compound, space group, case, functional, remark, (+/0) charge transition level above the VBM [eV]
rhombohedral Hf3S8Zr, #166, point defect Nb_Hf, ML-HSE06, further charges may be stable, 1.0
monoclinic BiCuO2, #11, point defect Ni_Cu, ML-HSE06, further charges may be stable, 0.9
InGa3P4, Cm, interstitial H, ML-r2SCAN with HSE06 band edges, further charges may be stable, 1.2
rhombohedral Cd9Er6SSe12Te5, #167, point defect Er_i, ML-DD-RSH-CAM, further charges may be stable; 4f levels left out, 2.3
orthorhombic CaSiSr, #62, point defect P_Si, ML-r2SCAN with HSE06 band edges, further charges may be stable, 0.9
NaAlC, P4/nmm, Ho dopant on a Na site, ML-r2SCAN with HSE06 band edges, further charges may be stable; 4f levels left out, 2.1
cubic Cd3MgTe4, #215, point defect Co_Cd, ML-r2SCAN+rVV10 with HSE06 band edges, further charges may be stable, 0.0
tetragonal As2Ge2S, #105, point defect Se_As, ML-HSE06, further charges may be stable, 1.0
SrCa2P2, P-3m1, N on P's site, ML-r2SCAN+rVV10 with HSE06 band edges, further charges may be stable, 0.2
cubic Mg3O4Zn, #215, point defect Al_Zn, ML-HSE06, further charges may be stable, 4.3
monoclinic Hf2N4Zr, #12, point defect S_N, ML-HSE06, further charges may be stable, 1.8
monoclinic S3TeZr2, #12, point defect V_Te, ML-DD-RSH-CAM, further charges may be stable, 0.7
cubic Ba2InO6Sb, #225, point defect K_Ba, ML-DD-RSH-CAM, further charges may be stable, 0.8
tetragonal Ca3GaN3, #123, point defect V_N, ML-r2SCAN with HSE06 band edges, further charges may be stable, 1.0
monoclinic BaN6, #11, point defect S_N, ML-HSE06, further charges may be stable, 2.2
monoclinic O6Tl2W, #14, point defect Sb_W, ML-r2SCAN with HSE06 band edges, further charges may be stable, 0.7